Estimates, from a fitted model

# ML-estimated volume per atom [Å³]; ML-estimated nanoindentation hardness [GPa]
Ag$_{2}$MoH$_{2}$O$_{3}$F$_{4}$ = 12.4 1.48
Cu$_{4}$H$_{2}$O$_{9}$Si$_{2}$ = 10.8 6.3
MgPt$_{0.2}$Al$_{1.8}$Cu = 16.0 6.3
LiSnAsS$_{4}$ = 23 1.02
Pr3ONTe2 [C2/m] = 26 3.88
Y$_{2}$Cr$_{0.3}$Ga$_{0.7}$SbO$_{7}$ = 12.0 13.1
Rb2PbI6 = 44 0.50
LiYS$_{2}$ = 21 2.60